According to ML-r2SCAN, a neutral Na vacancy in Na4ZrPo4 in I-42m (Na-rich) has a formation energy of 2.3 eV. According to ML-r2SCAN+rVV10, PtS$_{2}$ monolayer in contact with AuAl$_{2}$(111) has a unrelaxed work of separation of 1.1 J/m². At the ML-r2SCAN level, monoclinic KClO$_{3}$ in P2$_{1}$/m shows a mean electron effective mass of 2.1 electron masses. At the ML-r2SCAN+rVV10 level, cubic HfSe$_{2}$ (100) in Pa$\bar{3}$ shows an ionization potential of 5.9 eV. At the ML-r2SCAN with HSE06's shift level, amorphous Ge$_{10}$Sr$_{5}$Te$_{82}$Ti$_{3}$ (remark: a learned potential made the glass; this method failed a lab check) shows a predicted Tauc gap of 0.6 eV. According to ML-r2SCAN+rVV10, triclinic RuSi$_{4}$O$_{4}$F$_{6}$ in P$\bar{1}$ (remark: without LO-TO splitting) has a highest zone-center phonon frequency of 1099 cm⁻¹. According to ML-DD-RSH-CAM, Zn on Te's site in Cd3ZnTe4 in I-42m (remark: further charges may be stable) has a transition level above valence band (+1/0) of 1.3 eV. At the ML-r2SCAN level, cubic ZnCu$_{2}$P$_{8}$ in Fm$\bar{3}$m shows a predicted band gap of 0.0 eV. At the ML-r2SCAN+rVV10 level, tetragonal InAl$_{4}$As$_{5}$ (001) in I$\bar{4}$m2 shows a surface energy of 1.1 J/m². According to ML-r2SCAN+rVV10, triclinic Ba$_{16}$H$_{17}$IN$_{2}$O$_{3}$ in P$\bar{1}$ has a hole mass of 2.2 m_e. According to ML-r2SCAN, amorphous In$_{2}$O$_{3}$-HfO$_{2}$-SnO$_{2}$-ZnO (24.5 mol% SnO$_{2}$, 24.5 mol% ZnO and 22.7 mol% In$_{2}$O$_{3}$, balance HfO$_{2}$) (remark: a learned potential made the glass) has a static dielectric constant of 16. At the ML-r2SCAN+rVV10 level, Sb$_{2}$Te$_{3}$ monolayer in contact with Pd(100) shows a unrelaxed work of separation of 2.4 J/m².